# Output of a DFT surrogate for materials that may not exist (not first-principles results)

MgAg2 (100) [I4/mmm]; ML-DFT-r2SCAN; hydrogen adsorption energy calculated with the r²SCAN functional: -0.03 eV
VCoBa2 [Cmcm], (110) surface; an ML model of the study of adsorption in HSE06 (starting from r2SCAN's structures); E_ads of CO (HSE06): -1.60 eV
ditungsten nitride (100) [Pmma]; ML-BEEF-vdW, on RPBE's structures; E_ads(O) from BEEF-vdW: -1.09 eV
TiFeGe (101) [Pnma]; ML-RPBE; RPBE ΔE_ads(*H): -0.91 eV